Estimates, from a fitted model

Columns: ML-estimated fundamental band gap [eV]; ML-estimated Young's modulus [GPa]
As2 Na1 Pr1 S6 = 2.11 42.1
Cu2ZnSn0.5Ge0.5Se4 = 1.14 70
Cu2 Ru1 Se4 = 0.46 49.7
CsMn2Ga4BiSe10 = 1.75 40.7
N4Si2.88Ti0.12 = 4.38 326
Be1 Sb2 Sn1 = 0.52 75
Al0.87Ga0.13As0.56Sb0.44 = 1.55 89
As1 Nd1 Se1 Zn1 = 1.26 85
In1.7Cu0.1Se2.9 = 1.39 38.2
Br3 F3 K2 Zr1 = 4.15 28.1
K1.25Bi7.25Pb3.3Li0.2Se15 = 0.49 46.2
Y3.68Lu0.32Al2O9 = 6.20 185
H26 Mg7 Sr6 = 3.73 77
Cd4 Ho3 Rb3 Te13 Zn3 = 1.61 34.0
Ag2 Ba1 Ge1 Te4 = 0.93 33.3
K3 O20 P6 Re1 Sb3 = 2.42 46.6